The numbers that follow are not calculations or measurements: all are machine-learned estimates of what the specified method would give. Some random noise has been added.

Applied to the defect in Si (Fd-3m) made by adding the Pd_i defect to a vacancy decorated with two B on adjacent substitutional sites, ML-predicted HSE06 gives the interstitial binding energy (relative to the existing neutral cluster and a distant neutral interstitial, positive if bound) as about 3.70 eV.
The short answer is that the ML-predicted HSE06 pair binding energy for substitutional Au on the Ge site and substitutional Na in adjacent positions in the Ge (Fd-3m) lattice (remark: all defects neutral) is about 1.31 eV.
The predicted pair binding strength (energy by which the neutral pair lies below its separate neutral constituents) for a pair of adjacent defects in monolayer WSe2 comprising an added Mo atom on top of the layer and the Br-on-Se substitution, using ML-predicted HSE06, is 3.1 eV.
For a system consisting of the nearest-neighbour configuration of Ti at a site normally held by Si and a vacancy left by a missing N atom in orthorhombic Si2N2O, the ML-predicted HSE06 neutral binding energy (referenced to the two isolated neutral defects, positive if pairing is favoured) is 1.78 eV.
The table lists the ML-predicted r2SCAN minimum segregation energy (interface minus semiconductor interior, at the most favourable site) for S substituting for Ge at the plane of contact between Ir and Ge(001) (remark: an idealized interface) as -2.5 eV.
According to ML-predicted r2SCAN, the segregation energy (negative when the best interface site is more stable than a site inside the semiconductor) for the VSi2/Ge(110) heterointerface hosting one Ta atom in an interstitial position (remark: an idealized interface) equals -3.7 eV.
For CuAu(101) on calcium hexaboride-type YB6(111) with Al at a dose of 6.1e14 cm^-2 between them (remark: not checked against measurements), we find the ML-predicted r2SCAN relaxed work of separation to be 1.37 J/m2.
Within ML-predicted r2SCAN, the segregation energy (best interface site versus semiconductor bulk, negative values favour pile-up) for C on a host lattice site at the boundary between Ge(001) and a film of amorphous Sc0.9Si0.1O1.55 (remark: an idealized interface; a learned potential made the glass) comes to -0.4 eV.
The ML-predicted HSE06 value of the pairing energy (isolated neutral defects minus neutral pair, positive if bound) for a defect pair in SiO2 (P3221) with a single Ba atom replacing Si next to the Hf-on-Si substitution is about 0.0 eV.
We report the ML-predicted HSE06 pair binding energy (neutral charge states, negative if unbound) for the 1NN complex of one F atom in place of a host O atom with a single Sb atom replacing O in HfZrO4 as about 2.1 eV.
The ML-predicted HSE06 data give the defect binding energy (pair and separate parts all uncharged, positive means bound) for S on the Sb sublattice adjacent to one F atom in place of a host Sb atom in zinc-blende GaSb as about 1.0 eV.
If you need the relaxed work of adhesion for Fe(110) on Sn-ended 211 MAX-type Zr2SnC(0001) with 6.6 atoms/nm² of N trapped beneath the film (remark: this method has passed no lab check, and failed one on pairs that react), ML-predicted r2SCAN+rVV10 gives 1.8 J/m².
We report the ML-predicted HSE06 neutral complex binding energy for the Hf monovacancy next to a single Ti atom replacing Si in HfSiO4 (I41/amd) as 2.5 eV.
